Estimates for ideal, clean interfaces

Cu (001)/LaPO4 (001) interface; ML-estimated r2SCAN+rVV10 (remark: this method failed a lab check: a work of adhesion's change between two substrates); interfacial work of separation: 0.79 J m-2